Provenance: each value below was estimated by a machine-learned model emulating the named method, and none was calculated or measured. Some random noise has been added.

For reference, the ML-predicted HSE06 complex binding energy (sum of the two neutral formation energies minus that of the neutral pair) for ZnO (P63mc) with Sb occupying one O site sitting right next to substitutional Nb on the Zn site is about 1.6 eV.
According to ML-predicted HSE06, the defect binding energy (pair and separate parts all uncharged, positive means bound) for the B_i defect and substitutional Bi on the Y site on neighbouring sites in Y2O3 (Ia-3) equals 1.97 eV.
Using ML-predicted HSE06, we find that the pair binding energy for InGaZnO4 (P2/m) with the Zn monovacancy sitting right next to B substituting for Zn (remark: all defects neutral) is 2.3 eV.
The ML-predicted HSE06 number for the pair binding energy (energy of the isolated neutral defects minus that of the neutral pair) of the 1NN complex of the In vacancy with the Al_In substitutional defect in InP is 0.1 eV.
Estimated pair stabilization energy (energy saved by combining two neutral defects into a neutral complex) for an empty Sb lattice site paired with one Zn atom in place of a host Ga atom at nearest-neighbour distance in GaSb (F-43m) (ML-predicted HSE06): 0.91 eV.
Question: For the Ni interstitial directly beside F occupying one As site in AlAs (F-43m), what is the binding energy (energy released when two neutral defects form a neutral pair) in ML-predicted HSE06? Answer: about 2.12 eV.
Using ML-predicted HSE06, we find that the pair binding energy (neutral charge states, negative if unbound) for the Pd interstitial and Mo substituting for C side by side in diamond is 4.9 eV.
ML-predicted HSE06 neutral complex binding energy for the nearest-neighbour configuration of the Sr_Zr substitutional defect and C at a site normally held by O in Hf0.5Zr0.5O2 in hafnia's polar orthorhombic form, with Hf and Zr in alternate (001) planes: 2.32 eV.
Here the binding energy (neutral pair relative to its separate neutral parts, positive if bound) for a vacant Al site in zinc-blende AlAs after capturing one vanadium atom in an interstitial position is given by ML-predicted HSE06 as about 4.8 eV.
The table lists the ML-predicted HSE06 complex binding energy (sum of the two neutral formation energies minus that of the neutral pair) for a complex of Re occupying one Cd site and a single Te vacancy at nearest-neighbour separation in CdTe as 0.1 eV.
In the case of an extra N atom between lattice sites captured by the N monovacancy in β-Si3N4, the neutral-pair binding energy from ML-predicted HSE06 is about 9.6 eV.
[ML-predicted HSE06] The complex binding energy (sum of the two neutral formation energies minus that of the neutral pair) for the first-neighbour pair formed by the Cu-on-W substitution and the Nb interstitial in bulk 2H-WS2 is 5.71 eV.
The ML-predicted HSE06 data give the pair binding energy (neutral charge states, negative if unbound) for the Ru interstitial paired with a single Ta interstitial at nearest-neighbour distance in TiO2 (P42/mnm) as -1.5 eV.
For a single Re atom replacing Ga with Cl on the As sublattice as its nearest neighbour in zinc-blende GaAs, the pair binding strength (energy by which the neutral pair lies below its separate neutral constituents) expected from ML-predicted HSE06 is 0.0 eV.
The binding energy (drop in energy from two distant neutral defects to one neutral pair) that ML-predicted HSE06 assigns to the centre in Ga2O3 (C2/m) resulting from the capture of vanadium at an interstitial site by a single O vacancy is 2.4 eV.
ML-predicted HSE06 puts the neutral complex binding energy for a single F atom replacing O and Mn at a site normally held by Al in adjacent positions in the θ-Al2O3 lattice at 1.34 eV.
For the Se monovacancy and the N-on-Se substitution side by side in zinc-blende ZnSe, the pair binding energy (energy of the isolated neutral defects minus that of the neutral pair) at the ML-predicted HSE06 level of theory is 2.5 eV.
